Machine-learning estimates, not calculations

With ML-predicted HSE06, we obtain for a single Li atom replacing Zr adjacent to the Fe interstitial in monoclinic ZrO2 in P21/c (remark: shallow levels aren't counted) a +2/0 level, VBM-referenced of 1.04 eV.
Calculations on vacancy-mediated B_Co (V_Co partner) in CoSi2 (fluorite-type) with ML-predicted r2SCAN yield a migration barrier of 2.51 eV.
Calculations on interstitial Li beside O on the Hf site in monoclinic HfO2 in P21/c with ML-predicted HSE06 yield a binding energy in the neutral charge state of 3.76 eV.
Calculations on the N_Ge-Ni_i complex in diamond-cubic Ge in Fd-3m with surrogate HSE06 yield a binding energy (positive if they attract) (N_Ge(-1) + Ni_i(0) → N_Ge–Ni_i(-1)) of 0.79 eV.
Calculations on Co_Si + V_Si complex [-1] in Si (diamond-cubic) with estimated r2SCAN yield an activation energy for migration of 1.35 eV.
Calculations on Cd on Ga's site next to interstitial N in β-Ga2O3 with ML-HSE06 yield a neutral-state association energy of 2.1 eV.
Calculations on I_int in charge state +3 in AlAs in F-43m (zinc-blende) with estimated r2SCAN yield a migration barrier of 1.67 eV.
Calculations on Cr migration by the interstitial mechanism in TiO2 in P42/mnm (rutile, charge +6) with ML-estimated r2SCAN yield a kinetic barrier to long-range diffusion of 0.89 eV.